Crystal	Space group	Functional	Electronic DOS g(E_F) [per eV per atom]
Sr2Ca3Sb3	P63/mcm	ML-r2SCAN+rVV10	0.095
Pd3C2	Immm	ML-DFT (r2SCAN)	0.370